Estimated by a model fitted to DFT

Compound & Method & Remark & Result \\
\hline
Lu$_2$WO$_6$(001) on a ZrSe$_3$(001) substrate & surrogate r²SCAN+rVV10 & - & separation work 0.4 J/m^2 \\
Pm-3m ScRh3(111) on Fm-3m Cu(100) & surrogate r²SCAN+rVV10 & - & separation work 3.59 J/m^2 \\
Pmmn Cu3Ge(100) on Fm-3m YB12(111) & surrogate r²SCAN+rVV10 & - & separation work 3.53 J/m^2 \\
TbMg(100) on a BaCu$_2$O$_2$(001) substrate & surrogate r²SCAN+rVV10 & this method failed a lab check: work of separation & separation work 2.77 J/m^2 \\
ThSe$_2$(101) on a SrGa$_2$Te$_4$(010) substrate & surrogate r²SCAN+rVV10 & - & separation work 0.39 J/m^2 \\
Ba$_2$PdF$_6$(100) on a ZnRh$_2$O$_4$(100) substrate & surrogate r²SCAN+rVV10 & - & separation work 1.66 J/m^2 \\
LaRh$_2$(100) on a Ni$_3$Se$_2$(11$\bar{2}$0) substrate & surrogate r²SCAN+rVV10 & - & separation work 2.88 J/m^2 \\
Pd$_2$Ge(10$\bar{1}$0) on an YRh$_2$(110) substrate & surrogate r²SCAN+rVV10 & - & separation work 3.31 J/m^2 \\
Cr(100) on a Fe(110) substrate & surrogate r²SCAN+rVV10 & - & separation work 3.98 J/m^2 \\
ThN(100) on a CaZrO$_3$(100) substrate & surrogate r²SCAN+rVV10 & this method failed a lab check: work of separation & separation work 1.33 J/m^2 \\
GaAs(100) on a SrZnF$_4$(001) substrate & surrogate r²SCAN+rVV10 & - & separation work 0.93 J/m^2 \\
WN(0001) on a KHgF$_3$(110) substrate & surrogate r²SCAN+rVV10 & this method failed a lab check: work of separation & separation work 2.44 J/m^2 \\
P213 RhSi(110) on P21/m ZrSe3(001) & surrogate r²SCAN+rVV10 & this method failed a lab check: work of separation & separation work 0.85 J/m^2 \\
Cr$_2$AlC(0001) on a Gd$_2$Ti$_2$O$_7$(100) substrate & surrogate r²SCAN+rVV10 & this method failed a lab check: work of separation & separation work 1.82 J/m^2 \\
Sb(0001)/Mo$_2$B(101) (CuAl2 type) & surrogate r²SCAN+rVV10 & this method has passed no lab check, and failed one on pairs that react & ideal work of separation (W$_{sep}$) 2.33 J/m^2 \\
Mo(111) on a Sc$_5$Ge$_3$(10$\bar{1}$0) substrate & surrogate r²SCAN+rVV10 & - & separation work 3.58 J/m^2 \\